Machine-learning estimates for possibly hypothetical materials

We ran ML-r²SCAN+rVV10 with HSE06 band edges on Au(001) on Sr2TiO4(001) (K2NiF4 structure) and found that its Schottky barrier Φn is 1.66 eV.

We ran ML-r²SCAN with HSE06 band edges on the interface between vanadium diboride and boron phosphide (001) (remark: this method failed a lab check) and found that its Schottky barrier Φn is 1.13 eV.

When the Ba0.5Pb0.5ZrO3/LaAl0.5Sc0.5O3 heterojunction, coherently strained to (001)-oriented Sr0.5Pb0.5HfO3 is calculated with an ML model of a dielectric-dependent hybrid+SOC (remark: this method failed a lab check), the ΔEc (LaAl0.5Sc0.5O3 relative to Ba0.5Pb0.5ZrO3) is 1.40 eV.

We ran ML-HSE06 on the (011) H1 O8 P2 Rb1 Zn2 surface in No. 1 (from the bulk band edges) and found that its ionization potential (IP) is 7.79 eV.

We ran ML-r²SCAN+rVV10 with HSE06 band edges on ML h-BN supported on rhenium(10-10) (remark: this method failed a lab check) and found that its Schottky barrier Φn is 2.43 eV.

We ran ML-r²SCAN on As2 O12 S1 Ti2 in No. 9 and found that its electron band mass is 11.5 m_0.

When Cs1 O4 Rb1 Sb2 in No. 5 is calculated with ML-HSE06, the estimated bandgap is 3.44 eV.

We ran ML-r²SCAN on the (2-1-12) Bi3 O3 S1 surface in No. 162 and found that its workfunction is 3.46 eV.